Estimates, from a fitted model

# ML-estimated formation enthalpy [eV/atom]; ML-estimated atomic volume [Å³]
KBrO2F2 = -1.1 17.35
Cr(CsO)3 (P2_1/c) = -1.8 25.0
FeNb3O9 = -2.7 11.79
ZnCr = -0.05 13.88
Na4Ge23 (Pm-3n) = -0.02 22.3
La2SnH8 = -0.45 12.36
K2NaEuCl6 = -2.3 29.1
S1.29Sb0.71 = -0.26 24.0
AgO2 = 0.08 12.13
P4Pd (Aea2) = -0.32 17.54
Eu5Bi3Sb2 = -1.1 33.9
Rb5Al3F14 = -3.6 16.36
In2Cu11 = -0.02 13.18
andalusite-type Al2GeO5 = -2.9 11.11
TbSm2O4F = -3.9 14.74
RbGa = -0.17 38.3
TbY = -0.07 32.4
K3Rb6Nd3Al2O12 = -2.6 18.98
Sr3Sn (Pm-3m) = -0.50 40.1
HfMg3 = 0.01 22.0
H4BrO4F = -0.48 11.09
Rb2NaLaCl6 = -2.4 31.8
Cs2Na3DyCl8 = -2.4 29.5
BaP = -1.2 33.2
YSn = -0.9 27.0
Sm2K3O11Br5 = -1.3 18.96
CaO5Ti2 = -3.4 12.05
GeH4C8Se4 = 0.18 16.85
F5Ga2 = -2.8 12.58
In4Si5C2 = 0.17 18.35
Ir0.5Co0.5O2 = -1.0 10.40
SnCO3 = -1.5 14.62